Neural-network predictions for real and hypothetical materials (not simulated directly):

ML-r2SCAN gives Pd6SnBi2 (space group P-62m) an elastic stiffness constant C13 of 112 GPa.